ML-HSE06 + SOC gives the junction between GaSb0.75As0.25 and In0.1875Al0.25Ga0.5625As0.3125Sb0.6875 grown on In0.3125Ga0.6875Sb(001) (remark: this method failed a lab check) an Ec(In0.1875Al0.25Ga0.5625As0.3125Sb0.6875) - Ec(GaAs0.25Sb0.75) of 0.2 eV. ML-r2SCAN with HSE06 band edges gives a ScSi/GaN(000-1) Schottky contact (remark: this method failed a lab check) a φBn of 0.7 eV. ML-DFT (r2SCAN) gives the (001) surface of ZnOsRe2Nb2 [No. 63] a work function φ of 4.5 eV. ML-HSE06 + SOC predicts that the junction between GaAs and In0.125Al0.625Ga0.25As grown on InP(001) (remark: this method failed a lab check) has an Ev(GaAs) - Ev(In0.125Al0.625Ga0.25As) of 0.4 eV. ML-r2SCAN+rVV10 gives Bi2LaCs3O6 [No. 164] a shear modulus of elasticity of 19 GPa. ML-DFT (r2SCAN) predicts that amorphous Hf0.44Y0.25Al0.19Sc0.12O1.72 (remark: a learned potential made the glass) has a static relative permittivity εr of 18. ML-r2SCAN+rVV10 predicts that OsCsH2Cl8 [No. 2] has a hole mass of 7 mₑ. ML-r2SCAN+rVV10 predicts that SnCa2Rb2FrSb3 [No. 31] has an electron effective mass m* of 0.9 mₑ. ML-r2SCAN and r2SCAN+rVV10 gives AlGaCdTe2S2 [No. 1] a static dielectric constant κ of 10. ML-r2SCAN+rVV10 gives a neutral Ge vacancy in Ga2Ge2AsTe [R-3m] (Ge-rich) an E_form of 2.1 eV. ML-DFT (r2SCAN) gives the (001) surface of Sr2La2ThTiO6 [P-42m] a work function φ of 2.5 eV. ML-DFT (r2SCAN) predicts that Ga in contact with amorphous HfSiO4, with 7 interfacial O atoms per nm² (remark: a learned potential made the glass; this method failed a lab check) has an effective workfunction Φ_eff of 4.7 eV. ML-DFT (r2SCAN) gives amorphous Si0.63B0.27Al0.1O1.815 (remark: a learned potential made the glass) a static relative permittivity εr of 3.9. ML-DFT (r2SCAN) gives MoTa4 [No. 87] a shear modulus of elasticity of 70 GPa. ML-DFT (r2SCAN) gives AcCa3 [P63/mmc] (remark: without LO-TO splitting) a highest optical phonon frequency at Γ of 159 cm⁻¹. ML-DFT (r2SCAN) gives ordered La3Ga0.2Al0.8 [No. 123] a Drude plasma energy ħΩ_p of 3.1 eV. ML-DFT (r2SCAN) predicts that SnCaO3 [No. 140] has a formation energy from the elements of -2.4 eV atom⁻¹. ML-r2SCAN+rVV10 with HSE06 band edges predicts that Cu3Au(111) in contact with PbF2(111) (fluorite structure) has a φBn of 2.4 eV. ML-DFT (r2SCAN) predicts that the (110) surface of IrRhPtEr [No. 216] has a work function φ of 4.0 eV. ML-r2SCANh predicts that Ti2Sr3Li4N6 [No. 12] has a static dielectric constant κ of 19. ML-DFT (r2SCAN) gives Mg16B7Mo8CN16 [P-6m2] a B0 of 213 GPa. ML-r2SCAN+rVV10 with HSE06 band edges gives V(110) on LaGaO3(010) (orthorhombic perovskite structure) a φBn of 1.8 eV. ML-r2SCAN with HSE06's shift gives amorphous Ge39Sb22In19Se20 (remark: a learned potential made the glass; this method failed a lab check) a predicted Tauc gap of 0.3 eV. ML-DFT (r2SCAN) predicts that NaAgZnF4 [Imma] has a B0 of 62 GPa.